# Learned estimates of DFT results

[ML-r2SCAN+U] Sr5ZnP6SO24 [P21], at 300 K: lattice contribution to thermal conductivity in the isotopically pure limit = 0.89 W/(m K)
[ML-DFT (r2SCAN)] K2Ge(IO3)6 [No. 148], at 300 K: lattice contribution to thermal conductivity in the isotopically pure limit = 1.53 W/(m K)
[ML-r2SCAN+rVV10] MgCdBe2S4 [Pc], at 300 K: lattice contribution to thermal conductivity in the isotopically pure limit = 9.3 W/(m K)
[ML-r2SCAN+rVV10] Sr5As2OS [No. 36], at 300 K: lattice contribution to thermal conductivity in the isotopically pure limit = 1.28 W/(m K)
[ML-DFT (r2SCAN)] Ga7CrO12 [No. 2]: r2SCAN-BTE orientationally averaged lattice thermal conductivity at 300 K in the isotopically pure limit = 15.1 W/(m K)
[ML-r2SCAN+rVV10] Cs15SiSn2P9 [No. 62], temperature: 300: r2SCAN-BTE orientationally averaged lattice thermal conductivity at 300 K in the isotopically pure limit = 0.314 W/(m K)
[ML-DFT (r2SCAN)] Zn2InAlSe4 [No. 64], at 300 K: lattice contribution to thermal conductivity in the isotopically pure limit = 1.35 W/(m K)
[ML-r2SCAN+rVV10] In2Se5 [No. 12], temperature: 300: r2SCAN-BTE orientationally averaged lattice thermal conductivity at 300 K in the isotopically pure limit = 2.09 W/(m K)